Approximate values from a learned model (not first-principles results).

When a neutral O vacancy in Li8Co8O23 (space group I4mm) (O-rich) is calculated with ML-r2SCAN+U, the formation energy is -0.2 eV.
We ran ML-DFT (r2SCAN) on the (110) surface of MnAu3Ga4 (space group P4/mmm) and found that its work function is 4.5 eV.
When bilayer TaNi2Te2 is calculated with ML-r2SCAN+rVV10 (remark: this method failed a lab check), the work of separation is 0.37 J/m².
We ran ML-DFT (r2SCAN) on Cu4Te2S (space group C2/m, monoclinic) and found that its plasma frequency is 2.8 eV.
When amorphous magnesium aluminum scandium oxide (Al/(Mg+Al+Sc) = 0.36, Sc/(Mg+Al+Sc) = 0.06) is calculated with ML-DFT (r2SCAN) (remark: a learned potential made the glass), the formation energy is -3.0 eV/atom.
When arsenic incorporated on the oxygen sublattice (As_{O}) in InSc3O6 (space group P-1, triclinic) (Δμ at the growth limit of lowest defect ΔHf) is calculated with ML-r2SCAN with HSE06 band edges (remark: further charges may be stable), the formation energy with Fermi level in mid gap is 4.4 eV.
We ran ML-DFT (r2SCAN) on RbNi2As2(0 0 1) surface (space group C2/m, monoclinic) and found that its work function is 1.4 eV.
We ran ML-DFT (r2SCAN) on Tl in Mo at 550 K and found that its free energy of segregation to grain boundaries is -1.4 eV.
When ScHf2ZrN5(1 0 0) surface (space group Cmcm, orthorhombic) is calculated with ML-DFT (r2SCAN), the surface energy is 1.9 J/m².
We ran ML-DFT (r2SCAN) on a neutral nickel vacancy (V_{Ni}) in NiIr14 (space group P4_2/mnm, tetragonal) (nickel-rich environment) and found that its formation energy is 1.6 eV.
When Im-3m Ta(110) on Fm-3m ZrC(100) is calculated with ML-r2SCAN+rVV10 (remark: this method failed a lab check), the work of separation is 3.7 J/m².
We ran ML-DFT (r2SCAN) on Y5Ge3 (space group I4/mcm, tetragonal) and found that its formation energy is -0.9 eV per atom.